Estimates, from a fitted model

Columns: ML-estimated elastic constant C44 [gigapascals]; ML-estimated shear modulus [GPa]; ML-estimated volume modulus [GPa]
KAg₅Se₃ = 14.6 13 42.2
Mn₃.₈Sn₀.₂ = 101 69 123
SrNi = 14.8 16 35.3
Pd5TlAs0.99P0.01 = 55 48 140
Rb₂AgBiCl₆ [Fm3̄m, no. 225] = 7.9 9 26.8
Sr₀.₄Ba₁.₆MnCuSO₃ = 50 44 86
NbRu₂Pt₃ = 148 140 278
Sb0.73Cr0.27 = 39.9 44 75
TaVMo = 57 68 232
PrVNb₂O₅ = 87 100 175
AlVO₄ = 62 68 120
Na9Mg2Ge2N7 = 32.7 35 61
Br6K2S = 9.4 7.8 16.4
TaNbMo = 54 68 226
YbPr₂Si₂C = 38.9 43 79
CeSiCo₂ = 39.0 46 103